Ta(110)/ZnO(10−10) (wurtzite structure); ML-r2SCAN+rVV10 with HSE06 band edges; electron injection barrier -0.27 eV
Ag(111)/TeO2(100) (paratellurite structure); ML-r2SCAN+rVV10 with HSE06 band edges; electron injection barrier 1.57 eV
Tl(0001)/CaTiO3(001) (orthorhombic perovskite structure); ML-r2SCAN+rVV10 with HSE06 band edges; electron injection barrier 0.26 eV
TiAl(101)/SrF2(110) (fluorite structure); ML-r2SCAN+rVV10 with HSE06 band edges; electron injection barrier 2.55 eV
Ta(110)/KTaO3(110) (cubic perovskite structure); ML-r2SCAN+rVV10 with HSE06 band edges; electron injection barrier -0.37 eV
Ag(001)/YF3(111) (β-YF3 structure); ML-r2SCAN+rVV10 with HSE06 band edges; electron injection barrier 4.05 eV
Ti(0001) on Si2N2O(010) (sinoite structure); ML-r2SCAN+rVV10 with HSE06 band edges; electron injection barrier 3.37 eV
Ni(111)/LiTaO3(10−10) (lithium niobate structure); ML-r2SCAN+rVV10 with HSE06 band edges; electron injection barrier 1.57 eV
Fe(110)/PbF2(111) (fluorite structure); ML-r2SCAN+rVV10 with HSE06 band edges; electron injection barrier 2.25 eV
Pd(001)/LaInO3(100) (orthorhombic perovskite structure); ML-r2SCAN+rVV10 with HSE06 band edges; electron injection barrier 2.00 eV
Ir(111)/WO3(001) (monoclinic tungsten trioxide structure); ML-r2SCAN+rVV10 with HSE06 band edges; electron injection barrier 0.31 eV
Ga(010)/CaMoO4(001) (scheelite structure); ML-r2SCAN+rVV10 with HSE06 band edges; electron injection barrier 0.53 eV
Ta(110)/PbF2(111) (fluorite structure); ML-r2SCAN+rVV10 with HSE06 band edges; electron injection barrier 2.26 eV
Zn(0001) on SrO(001) (rock salt structure); ML-r2SCAN+rVV10 with HSE06 band edges; electron injection barrier 2.18 eV
Sn(100)/Li3PO4(110) (lithiophosphate structure); ML-r2SCAN+rVV10 with HSE06 band edges; electron injection barrier 4.87 eV
Pt(001) on Al2SiO5(101) (andalusite structure); ML-r2SCAN+rVV10 with HSE06 band edges; electron injection barrier 3.63 eV